| Crystal | Symmetry | System | Functional | Remark | Result |
|---|---|---|---|---|---|
| AgCuO₂ | P2₁/c | (011) surface | ML-DFT-r2SCAN | - | E_ad of F using r²SCAN 0.45 eV |
| non-crystalline Se₃S₂ | - | - | ML-r2SCAN+rVV10 | a learned potential made the glass | gravimetric density 3.36 g/cm3 |
| CaCd7Be8O16 | I-4 | - | ML-DFT-r2SCAN | - | bulk elastic modulus 155 GPa |
| Ba2NiAs2 | Cmcm | - | ML-DFT-r2SCAN | - | modulus of rigidity (G) 21.5 GPa |